RuZrGe2 (Pbam, #55)
functional: ML-PBEsol
shear modulus μ: 89 GPa